Estimated by a model fitted to DFT

We ran estimated r2SCAN+rVV10 on Cu (100)/LaH2 (111) and found that its ideal work of separation (W_sep) is 1.9 J/m2. When LiZn (100)/Co2MnSi (110) is calculated with estimated r2SCAN+rVV10, the ideal work of separation (W_sep) is 2.3 J/m2. We ran estimated r2SCAN+rVV10 on Ba(110) on N-ended Ta2N(−12−11) (ε-Fe2N structure) (remark: this method has passed no lab check, and failed one on pairs that react) and found that its separation work is 1.7 J/m2. When Nb3Si2 (110)/ThTe (110) is calculated with estimated r2SCAN+rVV10, the ideal work of separation (W_sep) is 2.6 J/m2. When P63/mmc CuAlO2(11-20) on Pnma SrCO3(001) is calculated with estimated r2SCAN+rVV10, the ideal work of separation (W_sep) is 1.2 J/m2. We ran estimated r2SCAN+rVV10 on Ga (100)/PtSi (100) and found that its ideal work of separation (W_sep) is 2 J/m2. We ran estimated r2SCAN+rVV10 on fcc Co (111)/Pd (100) and found that its ideal work of separation (W_sep) is 3.8 J/m2. We ran estimated r2SCAN+rVV10 on Rb2PtS2 (001)/CdO (100) and found that its ideal work of separation (W_sep) is 0.4 J/m2.